Approximate values: calculated results with some random noise added.

For interstitial titanium (Ti_i) diffusion in hexagonal lanthanum sesquioxide (P-3m1, doubly positive, unpaired electrons: 2) (remark: The lowest form's or the saddle's largest moves, in the smaller cell and then in HSE06, add up to over 0.8 Å, so HSE06's value is less sure), the E_mig within the (0 0 1) plane at the approximate hybrid DFT (HSE06) level of theory is 1.55 eV.
The E_mig within the (0 0 1) plane obtained with approximate hybrid DFT (HSE06) for diffusion of the Mg_Be-V_Be complex in wurtzite beryllium monoxide (P63mc, doubly negative) is 1.95 eV.
Turning to Mg migration by the vacancy mechanism in SnO2 (P42/mnm, rutile, on Sn's site, paired with a vacancy of Sn, charge -6) (remark: r2SCAN's barrier changed by -0.51 eV from the smaller supercell to the larger, so it may not be converged in the cell's size; The guest and the vacancy have formal charges of one sign, so they may repel, and be kept together only by the definition; In r2SCAN a form with the empty site further from the guest, or the host further rearranged, lies up to 1.0 eV below the lowest compact form; In r2SCAN, at the lowest form, a mostly filled level lies 0.35 eV above the host's conduction edge, so with that method's gap the defect may not hold this charge there), the approximate DFT (r2SCAN) 3D migration energy barrier E_m amounts to 1.81 eV.
Modelling interstitial phosphorus (P_i) diffusion in cuprite red copper oxide (Pn-3m, singly positive) (remark: At the highest saddle the closed shell isn't the lowest electronic state) with approximate hybrid DFT (HSE06), one finds that the 3D migration energy barrier E_m is about 1.70 eV.
The predicted 3D migration energy barrier E_m for diffusion of the La_Al-V_Al complex in corundum aluminum(III) oxide (R-3c, triply negative) (remark: The lowest form has the vacancy as far from the guest as the definition allows, so they may repel, and be kept together only by the definition), using approximate DFT (r2SCAN), is about 2.70 eV.
Note that the approximate DFT (r2SCAN) 3D migration energy barrier E_m for interstitial vanadium diffusion in ordered zinc-blende SiGe (F-43m, doubly positive, unpaired electrons: 3) is 0.92 eV.
